Surrogate-model predictions

Compound & Symmetry & Case & Theory & Migration barrier [eV] \\
\hline
CaF2 & Fm-3m & Sb migration by the interstitial mechanism, fluorite-type, charge +3 & surrogate HSE06 hybrid DFT & 1.92 \\